Approximate values: calculated results with some random noise added.

Note on a LaOBr/Mo0.75W0.25Te2 heterobilayer (remark: this method failed a lab check: barrier for holes): valence band discontinuity ΔEv (positive if higher in the bottom layer) with approximate r2SCAN+rVV10 with HSE06 band edges is 2.86 eV.
Evaluating the valence band discontinuity ΔEv (positive if higher in the film) for Si(100) on top of CaSb2O6(10-12) with approximate r2SCAN+rVV10 with HSE06 band edges gives about 4.30 eV.
The entry for substitutional Ga at the Ge site with 8 Ti and 1 Si neighbours (site 13) in the amorphous layer of the a-Ti0.50(Si,Ge)0.50/Si0.5Ge0.5 contact (sample 3) records the approximate r2SCAN (VASP, relaxed, k points: 4) change in electron barrier height (ΔΦB,n) as 0.0 eV.
For a system consisting of the Mg-F pair (Mg_Zr–F_O) in monoclinic zirconia (P21/c, no. 14) (remark: the host may rearrange around F_O–Mg_Zr(+1)), the approximate PBE0 pair binding energy (energy released on pairing) for F_O^{+1} + Mg_Zr^{0} -> (F_O-Mg_Zr)^{+1} is 0.47 eV.
Q: What is the approximate HSE06 dopant segregation energy (interface minus Ge bulk) for Sn in place of Ge or Si at the interface of Ge on Si(001) (1.69×10¹⁴ per cm²)? A: 0.00 eV.
The approximate r2SCAN (Ansatz, on a learned potential's structure, mesh ang: 32) result for the E_seg per defect of a Σ5(210) grain boundary in Cu with C in hole 2 and its roomy atom taken out, in a 2-fold cell is about -0.35 eV.
